Note: every value here is a machine-learned estimate of the named method's result; none was calculated or measured. Some random noise has been added.

The ML-estimated r2SCAN functional places the segregation energy (negative when the best interface site is more stable than a site inside the semiconductor) for the NiGe/Ge(111) interface with the Bi_Ge substitutional defect (remark: an idealized interface) at -1.2 eV.
Note that the ML-estimated HSE06 binding energy for Ge on the Ga sublattice and a single C atom replacing Sb in adjacent positions in the GaSb (F-43m) lattice (remark: all defects neutral) is 0.50 eV.
Note on a pair of adjacent defects in SiGe comprising In on the Si sublattice and one Ru atom in place of a host Ge atom: binding energy (cost of moving the two defects far apart, all species neutral) with ML-estimated HSE06 is -0.30 eV.
For TiO2 (P42/mnm) with the Cu interstitial sitting right next to the W_Ti substitutional defect, the ML-estimated HSE06 neutral-state binding energy is about 1.7 eV.
The work of adhesion (energy per area to part the interface into relaxed surfaces, leaving the impurity where the energy is lower) obtained with ML-estimated r2SCAN for Ti(0001) on Bi2O3(-101) (bismite structure) with H impurities at 9.1e14 cm⁻² trapped beneath the film (remark: not checked against measurements) is 3.6 J/m².
In ML-estimated HSE06, the pair binding strength (energy by which the neutral pair lies below its separate neutral constituents) associated with rutile TiO2 containing a single Cr interstitial and a single Si atom replacing O as nearest neighbours is about 0.8 eV.
ML-estimated r2SCAN+rVV10 | the Cr(110)/TiSi-ended Mn5Si3-type Ti5Si3(10-11) boundary decorated with 7.4e14 N atoms per square centimetre (remark: this method has passed no lab check, and failed one on pairs that react) | interfacial work of separation | 3.1 J/m²
Next is O on the Ge sublattice and an extra Hf atom between lattice sites side by side in SiGe (remark: all defects neutral), where ML-estimated HSE06 puts the defect-pair binding energy at 3.0 eV.
Applied to the In-on-Si substitution at the plane of contact between MnSi and SiGe(001) (remark: an idealized interface), ML-estimated r2SCAN gives the segregation energy (final minus initial energy as the dopant leaves the semiconductor interior for the best interface site) as -0.8 eV.
If you need the work of separation after relaxation for Ru(0001)/Ta2C(01-12) (anti-CdI2 structure) with 2.2 atoms of H per square nanometre between film and substrate (remark: this method has passed no lab check, and failed one on pairs that react), ML-estimated r2SCAN+rVV10 gives about 4.1 J/m².
For one B atom in place of a host Si atom located at the Si(001)/amorphous SnO2 boundary (remark: an idealized interface; a learned potential made the glass), the interface segregation energy expected from ML-estimated r2SCAN is -0.4 eV.
Next is the Zr interstitial at the junction of W and Ge(001) (remark: an idealized interface), where ML-estimated r2SCAN puts the segregation energy per atom (most stable interface position minus a position inside the semiconductor) at -2.4 eV.
According to ML-estimated r2SCAN, the solute segregation energy (energy with the dopant at its preferred interface site less that with it in the semiconductor) for substitutional Ga on the Si site at an interface site in the Zr5Ge3 (Mn5Si3 type)/Si(001) stack (remark: an idealized interface) equals -0.7 eV.
The defect-pair binding energy (all species neutral, positive for attraction) for a pair of adjacent defects in Si (Fd-3m) comprising the In-on-Si substitution and Bi on a host lattice site, according to ML-estimated HSE06, is 1.9 eV.
Evaluating the binding energy of the added interstitial for one Ru atom in an interstitial position bound to a vacancy whose nearest neighbours include one Sn in Ge (Fd-3m) (remark: all defects neutral) with ML-estimated HSE06 gives 3.2 eV.
What does ML-estimated HSE06 give for the defect-defect binding energy of GaSb (F-43m) with the Sn_Ga substitutional defect sitting right next to an empty Sb lattice site (remark: all defects neutral)? about 1.9 eV.
